Properties predicted by machine learning for known or invented materials:

- BaSrSc4Si2O12 (P-1): ML-DD-r2SCANH predicted band gap 7.4 eV
- zinc indium sulfide (Zn2In2S5) (R3m): ML-HSE06 predicted band gap 0.9 eV
- Pb2MnSi2O7Cl (P4bm): ML-HSE06 predicted band gap 3.6 eV
- GaCo2BH6N12 (I212121): ML-HSE06 predicted band gap 2.9 eV